Estimates, from a fitted model

For each compound: ML-estimated formation enthalpy [eV/atom]; ML-estimated thermal conductivity [W/(m K)]; ML-estimated shear modulus [GPa]; ML-estimated bulk modulus B [GPa]; ML-estimated atomic volume [Å³]
NiGa₃ (P4₂/mnm, no. 136) is -0.31, 28, 54, 103, 15.57
PPd is -0.49, 18, 48.0, 136, 15.45
VSn₂HO₅ is -1.8, 2.1, 26.9, 48.4, 13.49
Gd₂W₄O₁₁ (C2/c, no. 15) is -2.6, 4.3, 72, 161, 12.47
La₂Sn₁₇ is -0.31, 18, 20.2, 51, 27.3
Cs3P is -0.39, 0.49, 5.2, 13.6, 43.2
H₂TiS₃ (C2/m, no. 12) is -0.78, 2.4, 13.2, 20.6, 17.34
CeAl8Fe4 (I4/mmm) is -0.38, 9, 76, 120, 15.05
GaTe₂Sc is -1.0, 1.5, 24.5, 38.8, 27.3
Hg(HO)₂ is -0.75, 2.5, 11.0, 28.6, 11.55
Cu2Pb is 0.09, 36, 28.3, 83, 16.64
Na2Pr2Ag2CO7 is -2.2, 1.2, 30.1, 83, 14.33
CoIr₇ is 0.02, 90, 199, 333, 13.84
Fe₂Se₄O₁₁ is -1.1, 3.1, 19.1, 33.0, 14.01
Ag6As4S9 is -0.16, 0.38, 12.5, 33.1, 21.0
Hf5Pd3 is -0.57, 19, 51, 139, 19.15
Y₂Se₃ is -2.1, 2.6, 25.8, 55, 27.8
Y3Ge2 is -0.9, 2.0, 51, 75, 24.7
NiSe₆O₁₃ is -0.9, 2.3, 23.3, 39.3, 13.85
BiBr2 (P-3m1) is -0.65, 0.79, 7.4, 17.3, 34.2
NdEuO₃ (Pnma, no. 62) is -3.6, 3.5, 62, 136, 14.93
Tb₆AlSe₃IO₇ is -3.3, 2.0, 47.6, 101, 18.28
Br₄Zr is -1.6, 0.9, 6.2, 10.6, 33.3
YIn2 is -0.56, 16, 31.8, 63, 25.2
La₃Zn₀.₄₁Ni₁.₅₉O₆.₉₅ (Cmcm, no. 63) is -2.9, 2.3, 61, 140, 13.04
SSe₄ is 0.00, 1.3, 9.4, 14.3, 26.7
K₃FeF₆ is -2.9, 2.1, 17.3, 38.4, 16.42
Cd₂Pt (P6₂22, no. 180) is -0.32, 71, 29.3, 100, 20.4
Mg₂CuGe₂O₇ is -2.2, 4.7, 63, 123, 10.90
CoIr₂ is 0.02, 72, 167, 300, 13.24
InClO (R3̄m, no. 166) is -1.7, 6.7, 21.0, 37.9, 18.92
NaAs is -0.40, 1.4, 13.5, 26.3, 24.3